Properties predicted by machine learning for real and hypothetical materials.

1. Ba2Zn6In3 (P-62m): ML-r2SCAN meta-GGA resistivity ρ at 300 K 66 μΩ-cm
2. GaAg3 (Pm-3m): ML-r2SCAN meta-GGA resistivity ρ at 300 K 6.7 μΩ-cm
3. Sc2ZrCu4Si4 (Pa-3): ML-r2SCAN meta-GGA resistivity ρ at 300 K 41.1 μΩ-cm
4. DyLuIrPd (F-43m): ML-r2SCAN meta-GGA resistivity ρ at 300 K 9.3 μΩ-cm
5. Ba2Sr2In2BN (P-3m1): ML-r2SCAN meta-GGA resistivity ρ at 300 K 90 μΩ-cm
6. Zr3AlB4 (Pmmm): ML-r2SCAN meta-GGA resistivity ρ at 300 K 19.9 μΩ-cm
7. YZrAs2 (P63/mmc): ML-r2SCAN meta-GGA resistivity ρ at 300 K 38.6 μΩ-cm
8. Ti2NbC3 (I41md): ML-r2SCAN meta-GGA resistivity ρ at 300 K 19.2 μΩ-cm